Estimates for ideal, clean interfaces

Co$_2$B (101) covered by MnPt (001) was studied in ML-estimated r2SCAN+rVV10, where its work of separation W$_{sep}$ equals 4.01 J/m2.
Ir$_2$P (111) covered by ScSe (100) was studied in ML-estimated r2SCAN+rVV10, where its work of separation W$_{sep}$ equals 2.45 J/m2.
Within ML-estimated r2SCAN+rVV10, GaAs (100) covered by SrNb$_4$O$_6$ (001) (remark: this method failed a lab check: work of separation) is found to have a work of separation W$_{sep}$ of 1.42 J/m2.
ScPtSb (100) covered by Pd (100) was studied in ML-estimated r2SCAN+rVV10 (remark: this method failed a lab check: work of separation), where its work of separation W$_{sep}$ equals 3.11 J/m2.
Within ML-estimated r2SCAN+rVV10, ThN (100) covered by Os (10$\bar{1}$0) is found to have a work of separation W$_{sep}$ of 3.44 J/m2.
Within ML-estimated r2SCAN+rVV10, Fm-3m CoSi2(110) on Fm-3m Xe(111) (remark: this method failed a lab check: work of separation) is found to have a work of separation W$_{sep}$ of 0.25 J/m2.
Within ML-estimated r2SCAN+rVV10, ZrGe$_2$ (010) covered by NiSi (111) is found to have a work of separation W$_{sep}$ of 3.18 J/m2.
Pm-3m ZrRh3(100) on Fm-3m LaSe(100) was studied in ML-estimated r2SCAN+rVV10, where its work of separation W$_{sep}$ equals 2.74 J/m2.
Pm-3m HoHg(100) on Fd-3m MgSc2S4(100) was studied in ML-estimated r2SCAN+rVV10 (remark: this method failed a lab check: work of separation), where its work of separation W$_{sep}$ equals 2.15 J/m2.
Within ML-estimated r2SCAN+rVV10, LuIr$_2$ (111) covered by Pd$_3$S (110) is found to have a work of separation W$_{sep}$ of 3.81 J/m2.
RuAs$_2$ (010) covered by Tm (0001) was studied in ML-estimated r2SCAN+rVV10 (remark: this method failed a lab check: work of separation), where its work of separation W$_{sep}$ equals 3.48 J/m2.
BeSiN$_2$ (100) covered by MgAu (110) was studied in ML-estimated r2SCAN+rVV10 (remark: this method failed a lab check: work of separation), where its work of separation W$_{sep}$ equals 2.44 J/m2.